Estimates, from a fitted model

# ML-estimated refractive index; ML-estimated atomic volume [Å^3]; ML-estimated bulk modulus [gigapascals]
BaSbF₇ | 1.4 14.90 36
NaTa₀.₅Sb₀.₅Cl₆ | 1.7 27.6 10
NaYAs₂O₇ | 1.7 13.64 74
K₃Cs₃Au₂F₁₂ | 1.5 19.50 28
Zr₀.₇₇Sc₀.₂₃O₁.₉₇₀₉ | 2.2 11.49 180
RbReSeO3 | 2.0 21.6 18
LiBe₄NbO₇ | 1.9 8.79 120
Sr2La2O5 | 2.0 16.98 100
K₃Ta₃Ge₂O₁₃ (#189) | 1.9 14.16 110
F₂ | 1.4 15.15 4.0
NH₄CdI₃ | 2.0 22.6 12
Nd₆V₄Se₃O₁₆ | 2.4 15.14 100
Rb₂Mn₂Se₃O₁₂ (#198) | 1.7 15.43 36
Li₂K₄SO₆ (#61) | 1.5 15.30 37
SrAl₂Ge₂O₈ | 1.6 14.34 79
Nd₃Dy₅O₁₂ | 2.0 15.07 150